Machine-learning estimates, not calculations

compound, space group, case, theory, result
zinc-blende GaAs, F-43m, C_As-Na_Ga complex, surrogate HSE06, association energy for C_As(-1) + Na_Ga(-1) → C_As–Na_Ga(-2) 0.09 eV
monoclinic ZrO2, P21/c, one Ga atom in place of a host Zr atom with a single Li atom replacing Zr as its nearest neighbour, ML-estimated HSE06, pair binding energy for a Fermi level at the conduction band's bottom -0.21 eV
bulk 2H-MoS2, -, "interstitial H paired with an extra, interstitial Mn atom", ML-HSE06, fixed-charge binding energy for H_i(0) + Mn_i(+1) → H_i–Mn_i(+1) 1.48 eV
"In0.5Ga0.5As, with In and Ga in alternate (001) planes (the real alloy is mostly random)", -, Nb atom occupying an In site beside Ga in place of one As atom, ML-estimated HSE06, Fermi-level-dependent binding energy at mid-gap 1.49 eV
rock-salt MgO, -, substitutional Sc on the Mg site immediately neighbouring Be substituting for Mg, surrogate HSE06, binding energy of the neutral pair 0.66 eV
w-AlN, -, Ti atom occupying an Al site beside P in place of one N atom, estimated HSE06, neutral complex dissociation energy 0.39 eV
CaF2, Fm-3m, complex of K substituting for Ca and Mg in place of one Ca atom, estimated HSE06, binding energy (attraction positive) for K_Ca(-1) + Mg_Ca(0) → K_Ca–Mg_Ca(-1) 0.36 eV
beta-Ga2O3, C2/m, In on Ga's site next to interstitial F, surrogate HSE06, complex binding energy for total charge 0 0.13 eV